Approximate values from a learned model (not simulated directly):

We ran ML-r2SCAN on ordered Al2Cu5Mo0.5W0.5 in Pca21 and found that its visible transmittance T_vis at a film thickness of 10 nm is 21.3 %.
When tungsten tetrabromide oxide in I4 is calculated with ML-r²SCAN and r²SCAN+rVV10, the RI is 2.46.
We ran ML-r2SCAN on ZnPt2Si in Fm-3m and found that its volume per atom is 14.2 A^3/atom.
We ran ML-r2SCAN on Au12NiGa3Zn16 in Amm2 and found that its transverse speed of sound is 1.52 km/s.
We ran ML-r²SCAN+rVV10 on AlRb2NaF6 in Fm-3m and found that its crystal density is 4.05 g cm⁻³.
When Ag2NiIr3B3 in C2/m is calculated with ML-r2SCAN, the reflectivity at 550 nm is 49.4 %.
When VNbCaO4 in I4mm is calculated with ML-r²SCAN+U and HSE06, the I_IR of the strongest band is 2092 km/mol.
We ran ML-r²SCAN+rVV10 on CrPSe2S2 in C2/m and found that its logarithmic derivative of the magnetic moment with respect to volume is 0.15.